Estimated by a model fitted to DFT

| compound | symmetry | system | functional | result |
|---|---|---|---|---|
| baddeleyite-type HfO2 | - | substitutional Al on the Hf site as a nearest neighbour of the Lu_Hf substitutional defect | estimated HSE06 | binding energy (attraction positive) for Al_Hf(-1) + Lu_Hf(-1) → Al_Hf–Lu_Hf(-2) -0.01 eV |
| tetragonal SrTiO3 | - | Be in place of one Ti atom next to Ca substituting for Ti | surrogate HSE06 | neutral-state association energy 1.07 eV |
| hexagonal La2O3 | - | zirconium on the lanthanum site beside a titanium atom occupying a lanthanum site | estimated HSE06 | binding energy (attraction positive) for Ti_La(-1) + Zr_La(+1) → Ti_La–Zr_La(0) 0.35 eV |
| HfZrO4 | Pc | P occupying one Zr site with Be substituting for Zr as its nearest neighbour, an ordered alloy | ML-HSE06 | complex binding energy, Be_Zr(+1) + P_Zr(+2) → Be_Zr–P_Zr(+3) 0.78 eV |
| wurtzite GaN | P63mc | Ge_Ga-Ga_i pair | ML-HSE06 | binding energy in the neutral charge state 0.37 eV |
| diamond cubic Si | Fd-3m | Ag on Si's site next to Se on Si's site | ML-predicted HSE06 | neutral complex dissociation energy 2.24 eV |
| wurtzite AlN | - | 1NN complex of the C_Al substitutional defect with one Y atom in place of a host Al atom | ML-predicted HSE06 | binding energy associated with C_Al(+1) + Y_Al(0) → C_Al–Y_Al(+1) 0.53 eV |
| low quartz (SiO2) | - | Cu interstitial and Nb on the Si sublattice on neighbouring sites | ML-HSE06 | binding energy (positive if they attract) (Nb_Si(-1) + Cu_i(+1) → Nb_Si–Cu_i(0)) 2.3 eV |
| α-quartz GeO2 | P3121 | Mo_Ge-F_i pair | surrogate HSE06 | binding energy for all-neutral constituents 2.72 eV |
| 4H-SiC | - | Mn interstitial next to Si-site vanadium | surrogate HSE06 | pair binding energy ((vanadium_Si-Mnᵢ) (q = 0) formed from vanadium_Si (q = -1) + Mnᵢ (q = +1), positive means attraction) 1.69 eV |
| diamond-cubic Ge | Fd-3m | S on Ge's site next to interstitial vanadium (V, which isn't a vacancy) | ML-estimated DFT-HSE06 | binding energy (positive if they attract) (between neutral defects) 1.42 eV |
| zinc-blende InP | - | calcium at an indium site next to a H_i interstitial | estimated HSE06 | binding energy (positive if they attract) (between neutral defects) 2.1 eV |